Estimates, from a fitted model

Columns: ML-estimated volume modulus [GPa]; ML-estimated thermal conductivity [W/(m K)]; ML-estimated Debye temperature [K]; ML-estimated shear modulus [gigapascals]; ML-estimated melting point [K]
Ru-Ir compound Ru0.09Ir0.91 = 340, 104, 405, 216, 2520
RuSi2 = 200, 16.8, 600, 114, 1839
Fe2.91P0.09Si = 170, 14.6, 492, 85, 1573
Na3BiTe3 (sodium bismuth telluride) = 19, 0.52, 153, 9.9, 895
ErSb2 (Fd-3m) = 63, 9.9, 216, 31.4, 1482
Mn0.65Fe0.35CoGe (manganese iron cobalt germanide) = 140, 5.9, 380, 66, 1269
Zn0.982Mn0.018O2H2 = 39, 6.6, 347, 16.5, 842
Eu2Zr2Cu3S9 (europium zirconium copper sulfide) = 72, 1.29, 269, 28.1, 1375
Si0.98Al0.02 = 90, 47.5, 604, 57, 1468
Fe3B4 (iron boride) = 250, 26.4, 775, 143, 1811
Dy0.05Ga3Pr0.95 = 70, 19.0, 284, 41.9, 1338
GdNi9In1.97Si0.03 (gadolinium nickel indium silicide) = 150, 13.6, 324, 63, 1532
Ir0.92Ru0.08 = 340, 104, 407, 216, 2519
Sn2PdCl6 (tin palladium chloride) = 18, 0.88, 156, 8.0, 504
Ga2HgTe4 (gallium mercury telluride) = 32, 1.26, 178, 18.5, 998
SiS0.02O1.98 = 39, 5.5, 572, 43.4, 1478
Sn0.9359Ge0.0597Te = 38, 2.04, 196, 20.5, 978
Hf2SnGe (P63/mmc) = 130, 13.7, 262, 55, 1851
Y-Co compound YCo = 78, 13.9, 292, 33.4, 1379
Tl6Co2O5 (thallium cobalt oxide) = 29, 1.54, 143, 12.3, 859
SnReO4 = 210, 10.4, 493, 98, 1708
strontium hexafluorotitanate = 46, 2.02, 341, 26.4, 979
Ti15Pb3Se16 (titanium lead selenide) = 70, 1.19, 283, 42.7, 1676
BaEuO3 (barium europium oxide) = 100, 2.95, 318, 45.4, 2102
oxygen difluoride = 4.4, 2.06, 156, 3.90, 97.2
Cu3AuSe13 (copper gold selenide) = 32, 1.04, 202, 16.6, 717
FeH2O7SSn = 57, 2.00, 373, 27.3, 920
H2S4Se = 10, 1.50, 188, 5.5, 327
Mg1.92Ti0.832Sn0.208O4 = 150, 4.36, 676, 84, 2016
KNbP (potassium niobium phosphide) = 42, 9.5, 266, 23.1, 1555
Pd2NbWO6 = 110, 2.82, 309, 40.4, 1339
O22P2W7 = 150, 4.69, 395, 71, 1551